A fitted model's guesses (not simulated directly)

ML-DFT-r2SCAN run on rhombohedral strontium neodymium aluminum oxide (Sr6NdAl7O18) [R-3] finished: shear elastic modulus = 47.2 GPa
ML-r2SCAN+rVV10 run on rhombohedral praseodymium scandium telluride (PrScTe2) [R-3m] finished: B0 = 67 GPa
ML-r2SCAN+rVV10 run on Ba3Te2S [Cc] finished: isotopically pure average lattice thermal conductivity at 300 K (r2SCAN, BTE) = 1.30 W m-1 K-1
ML-HSE06 on a learned potential's paths run on monoclinic lanthanum silver telluride (LaAgTe2) [P21/c], lanthanum vacancy diffusion, ion charge: 2, path: the easiest finished: migration energy barrier = 1.53 eV
ML-DFT-r2SCAN run on largely disordered Au3Tl gate on a-HfSiO4, with 7 interfacial O atoms per nm² (remark: a learned potential made the glass; this method failed a lab check) finished: effective gate work function φm,eff = 6.02 eV
ML-DFT-r2SCAN run on GeIn2 [Fm-3m] finished: orientation-averaged linear expansion coefficient α(300 K) = 18.2 10⁻⁶/K
ML-r2SCAN+rVV10 with HSE06 band edges run on film of Ta(110) on Si3N4(10−10) (β-silicon nitride structure) finished: electron barrier height = 3.05 eV
ML-r2SCAN+rVV10 run on monoclinic CdDyAsSe(133) slab [C2/m] finished: surface energy per unit area = 0.70 J/m2
ML-DFT-HSE06 run on As4P8Pb5S5 [Pm] finished: predicted Eg = 0.88 eV
ML-DFT-r2SCAN run on ScNiSi/4H-SiC(000-1) Schottky junction finished: interface energy = 1.69 J/m2
ML-DFT-r2SCAN run on CaCoAl4C4 [P-3m1] finished: shear elastic modulus = 101 GPa
ML-DFT-r2SCAN run on orthorhombic intermetallic Ag2Tc [Pnma], pair of Tc_Ag and Ag_Tc antisite defects, charge: 0 finished: antisite pair formation energy (nearby sites) = 1.19 eV
ML-DFT-r2SCAN run on monazite-(Nd) (NdPO4) finished: electron effective mass = 1.74 m_0
ML-DFT-HSE06 run on PtSeS [R3m], S on Se's site (remark: further charges may be stable) finished: transition level ε(0/−) measured from the VBM = 1.28 eV
ML-DFT-r2SCAN run on Rb2AgPd3S6 [P-1] finished: isotopically pure average lattice thermal conductivity at 300 K (r2SCAN, BTE) = 0.94 W m-1 K-1
ML-r2SCAN with HSE06 band edges run on AuPb2 on AlGaN2(10-10) (remark: this method failed a lab check) finished: electron barrier height = 2.03 eV
ML-r2SCAN+rVV10 run on δ-CaTeO3 finished: electron effective mass = 1.72 m_0
ML-DFT-r2SCAN run on amorphous SiAlYOx (Si:Al:Y = 87:8:5) (remark: a learned potential made the glass) finished: static relative permittivity εr = 4.43
ML-DFT-r2SCAN run on BaLi2S2 [P-3m1], (0001) surface, from the bulk band edges finished: E_vac − E_VBM = 4.69 eV
an ML model of the study of adsorption in HSE06+D4 (starting from r2SCAN's structures) run on NiBe3 [P63/mmc], (10-10) surface finished: HSE06-D4 adsorption energy of CO = -1.52 eV
ML-DFT-r2SCAN run on orthorhombic Cu2In3Al3P2Se7 [Amm2] finished: shear elastic modulus = 25.9 GPa
ML-DFT-r2SCAN run on orthorhombic MgBON [Pca21], pair of B_Mg and Mg_B antisite defects, charge: 0 finished: antisite pair formation energy (nearby sites) = 3.29 eV
an ML model of the study of adsorption in HSE06 (starting from r2SCAN's structures) run on monoclinic aluminum tantalum oxide (AlTa3O9) [C2/c], (100) facet finished: E_ads of H2O (HSE06) = -1.19 eV
ML-DFT-r2SCAN run on Nb3Rh/InGaP2(001) Schottky junction finished: interface energy = -0.07 J/m2
ML-HSE06 + SOC run on In0.4375Al0.5625As0.4375Sb0.5625/Al0.125Ga0.875As0.25Sb0.75 on GaSb(001) (remark: this method failed a lab check) finished: valence band lineup (In0.4375Al0.5625As0.4375Sb0.5625 measured from Al0.125Ga0.875As0.25Sb0.75) = -0.37 eV
ML-DFT-HSE06 run on monoclinic lanthanum copper cadmium sulfide (LaCuCdS3) [P21/m], (001) facet, from the bulk band edges finished: E_vac − E_VBM = 5.79 eV
ML-DFT-PBEsol run on La9ThMg2N5 [P4/mmm] finished: ΔEf = -0.88 eV per atom
ML-DFT-r2SCAN run on triclinic Zn5OSe4 [P1] finished: predicted Eg = 1.29 eV
ML-DFT-r2SCAN run on monoclinic Rb2TeS4 [C2/m] finished: static dielectric constant κ = 11.6
ML-DFT-r2SCAN run on rhombohedral Nd2SeF4 [R-3m] finished: electron effective mass = 1.28 m_0
ML-r2SCAN+rVV10 with HSE06 band edges run on R-3m BaNiF6(11-20)/P63mc AlN(11-20) finished: valence band lineup (BaNiF6 measured from AlN) = -2.46 eV
ML-r2SCAN+rVV10 run on amorphous Al59Co22Si11Sn8 oxynitride with 32% N (remark: a learned potential made the glass) finished: E = 159 GPa